ML estimates for real and hypothetical materials

Task: estimate the ML-r2SCAN meta-GGA result for Mg8InGa5Ir2 (space group I4/mmm).
Answer: shear modulus μ 32 GPa

Q: What does ML-r²SCAN+U give for MoBe2KF8 (space group R-3)?
A: The hole effective mass is 27 mₑ.

Q: What does ML-HSE06 hybrid DFT give for amorphous Se74Ta26 oxynitride with 31% N (remark: a learned potential made the glass)?
A: The estimated bandgap with tail states is 3.0 eV.

Task: estimate the ML-r²SCAN+rVV10 result for UKRb2O4 (space group C2/m).
Answer: compression modulus 57 GPa

Task: estimate the ML-r2SCAN meta-GGA result for Au2Mn5O8 (space group I4/mmm).
Answer: shear modulus μ 45 GPa

Task: estimate the ML-r2SCAN meta-GGA result for Sc6LaSe8 (space group Fm-3m).
Answer: compression modulus 76 GPa

Q: What does ML-r2SCAN meta-GGA give for Co3ScP2 (space group C2/m)?
A: The ω_p is 1.8 eV.

Task: estimate the ML model of a learned potential result for glassy Si-La-Ti-O (cation ratio Si:La:Ti = 72:22:6).
Answer: mass density ρ_m 3.2 g cm⁻³

Q: What does ML-r2SCAN meta-GGA give for Au2Ce3Sb3 (space group P63/mmc)?
A: The electrical resistivity at 300 K is 106 μΩ cm.

Task: estimate the ML-HSE06 + SOC result for the Al0.5Ga0.5N/In0.1875Al0.375Ga0.4375N interface on a (10−10) GaN substrate (remark: this method failed a lab check).
Answer: band offset VBM(Al0.5Ga0.5N) − VBM(In0.1875Al0.375Ga0.4375N) -0.2 eV

Q: What does ML-r²SCAN+rVV10 with HSE06 band edges give for cubic ScNi2(100) on a rhombohedral TlBiS2(0001) substrate (remark: this method failed a lab check)?
A: The n-type Schottky barrier height is -0.5 eV.

Task: estimate the ML-r2SCAN meta-GGA result for Ba2Fe4Sb3As (space group P-4m2).
Answer: estimated E_g 0.0 eV

Q: What does ML-HSE06 hybrid DFT give for chlorine on the oxygen site (Cl(O)) in yttrium cobaltite (space group Pnma) (remark: further charges may be stable)?
A: The (0/-) CTL above the VBM is 3.2 eV.

Task: estimate the ML-r2SCAN meta-GGA result for crystalline NbYC2 on amorphous HfO2 with 7 O/nm² between them (remark: a learned potential made the glass; this method failed a lab check).
Answer: metal gate effective work function 3.7 eV

Q: What does an ML model of a dielectric-dependent hybrid + SOC give for the β-Al1.5In0.5O3/β-Ga2O3 interface on a (001) β-Al0.25Ga1.75O3 substrate (remark: this method failed a lab check)?
A: The band offset VBM(β-Al1.5In0.5O3) − VBM(β-Ga2O3) is -0.2 eV.

Q: What does ML-r²SCAN+rVV10 give for In2BaSb2 (space group P63/mmc)?
A: The formation enthalpy is -0.7 eV atom⁻¹.

Q: What does ML-r2SCAN meta-GGA give for Ta2C on top of Si(111)?
A: The specific interface energy γ_i is 1.2 J/m^2.

Q: What does ML-r²SCAN+rVV10 give for SnGa2Te4 (space group R-3m)?
A: The shear modulus μ is 14 GPa.

Q: What does ML-r2SCAN meta-GGA give for the dilute limit of Ni doping in fcc silver?
A: The solution energy relative to the elemental solute is 0.9 eV.

Q: What does ML-r2SCAN meta-GGA give for Cr4Y12BaTe3P11 (space group Pbam)?
A: The shear modulus μ is 51 GPa.

Task: estimate the ML-r²SCAN+D3 result for glassy gallium-tellurium-selenium-sulfur (32 at.% Ga, 32 at.% Te, 8 at.% Se and 28 at.% S) (remark: a learned potential made the glass).
Answer: estimated energy gap excluding band tails 1.4 eV

Task: estimate the ML-HSE06 hybrid DFT result for AgLiI2 (space group P3m1).
Answer: formation enthalpy -0.9 eV atom⁻¹

Task: estimate the ML-r2SCAN meta-GGA result for the (0001) surface of carbon dioxide (space group P-3m1).
Answer: surface energy γ 0.0 J/m^2

Q: What does ML-r2SCAN meta-GGA give for YSn3 on top of Ge(100)?
A: The specific interface energy γ_i is 0.2 J/m^2.